None of the values below was calculated or measured; each is a machine-learned estimate of what the named method would yield. Some random noise has been added.

Question: For the Mg-on-Sc substitution directly beside a vacancy on the O sublattice in Sc2O3, what is the binding energy (neutral pair relative to its separate neutral parts, positive if bound) in estimated HSE06? Answer: 4.1 eV.
The estimated HSE06 prediction for the neutral-state binding energy of the Ta_i defect paired with an extra Ni atom between lattice sites at nearest-neighbour distance in monoclinic HfO2 is -0.71 eV.
We consider Te at a site normally held by Ge where Ni2Si meets Ge(110) (remark: an idealized interface), for which the estimated r2SCAN bulk-to-interface segregation energy is about -2.15 eV.
Entry for the W_i defect at the interface that Si(001) forms with TiB (relaxed from COD 9008946) (remark: an idealized interface): estimated r2SCAN segregation energy (negative when the best interface site is more stable than a site inside the semiconductor) = -2.31 eV.
The estimated r2SCAN number for the dopant segregation energy of the V5Si3/Ge(001) heterointerface hosting the Mo_i defect (remark: an idealized interface) is about -3.49 eV.
We consider a complex of one vacancy and one Ge and two Mg on adjoining lattice sites in silicon, for which the estimated HSE06 overall cluster binding energy (all species neutral, positive when more stable than the fully separated parts) is about 4.74 eV.
We report the estimated HSE06 pair binding energy (energy of the isolated neutral defects minus that of the neutral pair) for Sb substituting for Ga directly beside the Ag-on-Ga substitution in zinc-blende GaAs as 2.2 eV.
With exchange and correlation described by estimated HSE06, the pair binding energy for a single Ni interstitial in the first coordination shell of Hf at a site normally held by Ge in quartz-type GeO2 (remark: all defects neutral) is 0.79 eV.
What does estimated HSE06 give for the association energy (energy released on pairing, with all species neutral) of As substituting for S with Be at a site normally held by Mo as its nearest neighbour in bulk 2H-MoS2? 0.8 eV.
Question: For Ge (Fd-3m) containing Pt at an interstitial site attached to a dopant-vacancy complex of composition S4V, what is the interstitial trapping energy (energy before capture minus energy after, neutral charge states throughout) in estimated HSE06? Answer: 1.41 eV.
For B at a site normally held by Si at the buried interface of Tm-covered SiGe(001) (remark: an idealized interface), the dopant segregation energy (positive if the dopant prefers the semiconductor interior to every interface site) at the estimated r2SCAN level of theory is about -1.1 eV.
The estimated HSE06 number for the binding energy (separated minus paired, all defects neutral) of Au at a site normally held by Ge paired with Te substituting for Ge at nearest-neighbour distance in germanium is 1.59 eV.
The attachment energy (one extra neutral interstitial joining a neutral cluster, positive if bound) for interstitial Ru held at the NV complex in germanium, according to estimated HSE06, is 4.23 eV.
Q: What is the estimated r2SCAN bulk-to-interface segregation energy for one Ni atom in an interstitial position at the Ti2Cu3/Ge(001) interface (remark: an idealized interface)? A: -1.85 eV.
This section concerns Al(111) deposited over C at an areal density of 8.1 nm^-2 on LiF(001) (rock salt structure) (remark: this method failed a lab check: a work of adhesion's change between two substrates), whose impurity-modified work of separation in estimated r2SCAN+rVV10 is 0.6 J/m².
For a system consisting of the Rh(001)/delafossite-type PtCoO2(01-12) junction incorporating 5.8e14 F atoms per square centimetre (remark: not checked against measurements), the estimated r2SCAN relaxed film-substrate work of separation is 1.12 J/m2.
